Calculated results with some random noise added

approximate HSE06 predicts that C on O's site next to La on Hf's site in monoclinic HfO2 (P21/c) has a binding energy (positive if they attract) (C_O(+4) + La_Hf(-1) → C_O–La_Hf(+3)) of 1.46 eV.